{"formula": "orthorhombic gadolinium chromite", "case": "Cr and Gd on each other's sites, charge: 0", "xc": "ML-r²SCAN", "energy cost of swapping two nearby atoms [eV]": 3.9}
{"formula": "Zr2Fe4PdN4", "sg": "P21/m", "case": "Zr and N on each other's sites, charge: 0", "xc": "ML-r²SCAN", "energy cost of swapping two nearby atoms [eV]": 6.4}
{"formula": "InAl3As4", "sg": "P-43m", "case": "Al and In on each other's sites, charge: 0", "xc": "ML-r2SCAN+rVV10", "energy cost of swapping two nearby atoms [eV]": -0.1}
{"formula": "BaBi2O4", "sg": "C2/m", "case": "Bi and Ba on each other's sites, charge: 0", "xc": "ML-r2SCAN+rVV10", "energy cost of swapping two nearby atoms [eV]": 1.2}
{"formula": "BaSr2Ca5Si4", "sg": "Pccn", "case": "Si and Ca on each other's sites, charge: 0", "xc": "ML-r²SCAN", "energy cost of swapping two nearby atoms [eV]": 3.4}
{"formula": "ZrMoGe", "sg": "P4/nmm", "case": "Zr and Mo on each other's sites, charge: 0", "xc": "ML-r²SCAN", "energy cost of swapping two nearby atoms [eV]": 1.4}
{"formula": "Fe2IrGa", "sg": "Fm-3m", "case": "Ga and Ir on each other's sites, charge: 0", "xc": "ML-r²SCAN", "energy cost of swapping two nearby atoms [eV]": 0.6}
{"formula": "Hf7ZrSi6C2", "sg": "P63/mmc", "case": "Hf and C on each other's sites, charge: 0", "xc": "ML-r²SCAN", "energy cost of swapping two nearby atoms [eV]": 6.7}
{"formula": "BaLiP3O9", "sg": "P212121", "case": "Li and Ba on each other's sites, charge: 0", "xc": "ML-r²SCAN", "energy cost of swapping two nearby atoms [eV]": 1.8}
{"formula": "Cu8Au", "sg": "I4/mmm", "case": "Cu and Au on each other's sites, charge: 0", "xc": "ML-r²SCAN", "energy cost of swapping two nearby atoms [eV]": 0.0}
{"formula": "Sr4GdO(LaO3)3", "sg": "Cm", "case": "Sr and Gd on each other's sites, charge: 0", "xc": "ML-r²SCAN", "energy cost of swapping two nearby atoms [eV]": 0.4}
{"formula": "Ba2SbSe3", "sg": "Immm", "case": "Ba and Sb on each other's sites, charge: 0", "xc": "ML-r2SCAN+rVV10", "energy cost of swapping two nearby atoms [eV]": 0.7}
{"formula": "LuPd9Ge2", "sg": "P4/mmm", "case": "Ge and Lu on each other's sites, charge: 0", "xc": "ML-r²SCAN", "energy cost of swapping two nearby atoms [eV]": 0.6}
{"formula": "NpSc6Ga7As3O30", "sg": "I-42d", "case": "As and O on each other's sites, charge: 0", "xc": "ML-r²SCAN", "energy cost of swapping two nearby atoms [eV]": 7.3}
{"formula": "Zn2GeP4", "sg": "Pnma", "case": "Zn and Ge on each other's sites, charge: 0", "xc": "ML-r²SCAN", "energy cost of swapping two nearby atoms [eV]": 1.2}
{"formula": "LaPt3", "sg": "Pm-3m", "case": "Pt and La on each other's sites, charge: 0", "xc": "ML-r²SCAN", "energy cost of swapping two nearby atoms [eV]": 3.7}
{"formula": "ScAu", "sg": "P4/mmm", "case": "Au and Sc on each other's sites, charge: 0", "xc": "ML-r²SCAN", "energy cost of swapping two nearby atoms [eV]": 2.0}
{"formula": "Sc3Ni20B6", "sg": "Fm-3m", "case": "Ni and Sc on each other's sites, charge: 0", "xc": "ML-r²SCAN", "energy cost of swapping two nearby atoms [eV]": 1.7}
{"formula": "BeCa4Se5", "sg": "R3m", "case": "Ca and Be on each other's sites, charge: 0", "xc": "ML-r2SCAN+rVV10", "energy cost of swapping two nearby atoms [eV]": 0.2}
{"formula": "MnTi3Se6", "sg": "P6322", "case": "Mn and Ti on each other's sites, charge: 0", "xc": "ML-r²SCAN", "energy cost of swapping two nearby atoms [eV]": 0.9}
{"formula": "CuCrTiS4", "sg": "P2/m", "case": "Cu and Cr on each other's sites, charge: 0", "xc": "ML-r²SCAN", "energy cost of swapping two nearby atoms [eV]": 0.8}
{"formula": "K9In8Ga6Ag8", "sg": "R-3", "case": "In and K on each other's sites, charge: 0", "xc": "ML-r²SCAN", "energy cost of swapping two nearby atoms [eV]": 0.8}
{"formula": "CaSc6Mn2Si3B2", "sg": "I4/mmm", "case": "B and Mn on each other's sites, charge: 0", "xc": "ML-r²SCAN", "energy cost of swapping two nearby atoms [eV]": 2.1}
{"formula": "CaHfO3", "sg": "Pm-3m", "case": "Ca and Hf on each other's sites, charge: 0", "xc": "ML-r²SCAN", "energy cost of swapping two nearby atoms [eV]": 2.2}
{"formula": "Cu2CdGeSeS3", "sg": "Cm", "case": "Cd and Cu on each other's sites, charge: 0", "xc": "ML-r²SCAN", "energy cost of swapping two nearby atoms [eV]": 0.3}
{"formula": "La2Rh6B", "sg": "Fm-3m", "case": "Rh and B on each other's sites, charge: 0", "xc": "ML-r²SCAN", "energy cost of swapping two nearby atoms [eV]": 2.1}
{"formula": "YMg2", "sg": "Imma", "case": "Mg and Y on each other's sites, charge: 0", "xc": "ML-r²SCAN", "energy cost of swapping two nearby atoms [eV]": 0.9}
{"formula": "Er2UPt9", "sg": "P4/mmm", "case": "Pt and Er on each other's sites, charge: 0", "xc": "ML-r²SCAN", "energy cost of swapping two nearby atoms [eV]": 2.9}
{"formula": "Zr2TaPt", "sg": "P4/mmm", "case": "Ta and Pt on each other's sites, charge: 0", "xc": "ML-r²SCAN", "energy cost of swapping two nearby atoms [eV]": 0.7}
{"formula": "Mg6SnO8", "sg": "Fm-3m", "case": "Sn and Mg on each other's sites, charge: 0", "xc": "ML-r²SCAN", "energy cost of swapping two nearby atoms [eV]": 1.9}
{"formula": "orthorhombic bismuth chromite", "case": "Cr and Bi on each other's sites, charge: 0", "xc": "ML-r2SCAN+U", "energy cost of swapping two nearby atoms [eV]": 3.5}
{"formula": "Al2SnO5", "sg": "Pnnm", "case": "Al and Sn on each other's sites, charge: 0", "xc": "ML-r²SCAN", "energy cost of swapping two nearby atoms [eV]": 0.7}